Output of a DFT surrogate for known or invented materials

ML-r2SCAN gives crystalline MoTc on an a-ZrO<sub>2</sub> substrate (remark: a learned potential made the glass) an unrelaxed work of separation of 2.7 J/m².
ML-r2SCAN predicts that crystalline TaAuC<sub>2</sub> on an a-ZrO<sub>2</sub> substrate (remark: a learned potential made the glass) has an unrelaxed work of separation of 1.5 J/m².
ML-r2SCAN gives Pd<sub>3</sub>Ba on an a-HfO<sub>2</sub> substrate (remark: a learned potential made the glass) an unrelaxed work of separation of 1.8 J/m².
ML-r2SCAN predicts that Al<sub>3</sub>Co on an a-ZrO<sub>2</sub> substrate (remark: a learned potential made the glass) has an unrelaxed work of separation of 1.9 J/m².
ML-r2SCAN gives crystalline Hf3NbN4 on amorphous HfO2 with 2 O/nm² between them (remark: a learned potential made the glass) an unrelaxed work of separation of 4.5 J/m².
ML-r2SCAN gives crystalline trinickel aluminide on an a-SiO<sub>2</sub> substrate (remark: a learned potential made the glass) an unrelaxed work of separation of 0.7 J/m².
ML-r2SCAN predicts that Sb3Be on amorphous HfO2 (remark: a learned potential made the glass) has an unrelaxed work of separation of 1.6 J/m².
ML-r2SCAN gives largely disordered PtTl on an a-HfO<sub>2</sub> substrate (remark: a learned potential made the glass) an unrelaxed work of separation of 0.6 J/m².
ML-r2SCAN gives MgSn on an a-ZrO<sub>2</sub> substrate (remark: a learned potential made the glass) an unrelaxed work of separation of 1.8 J/m².
ML-r2SCAN predicts that crystalline Ta<sub>3</sub>Co on an a-HfO<sub>2</sub> substrate, with 4.5 interfacial O atoms per nm² (remark: a learned potential made the glass) has an unrelaxed work of separation of 3.4 J/m².
ML-r2SCAN gives crystalline NiRh on an a-HfO<sub>2</sub> substrate, with 7 interfacial O atoms per nm² (remark: a learned potential made the glass) an unrelaxed work of separation of 1.9 J/m².
ML-r2SCAN gives crystalline Ta<sub>3</sub>Cd on an a-ZrO<sub>2</sub> substrate (remark: a learned potential made the glass) an unrelaxed work of separation of 3.2 J/m².
ML-r2SCAN predicts that AlZn on an a-HfSiO<sub>4</sub> substrate, with 4.5 interfacial O atoms per nm² (remark: a learned potential made the glass) has an unrelaxed work of separation of 2.1 J/m².
ML-r2SCAN predicts that GaZr on an a-HfO<sub>2</sub> substrate (remark: a learned potential made the glass) has an unrelaxed work of separation of 2.3 J/m².
ML-r2SCAN predicts that crystalline HfZrN2 on amorphous ZrO2 (remark: a learned potential made the glass) has an unrelaxed work of separation of 2.4 J/m².
ML-r2SCAN predicts that AlSb on amorphous ZrO2 (remark: a learned potential made the glass) has an unrelaxed work of separation of 1.9 J/m².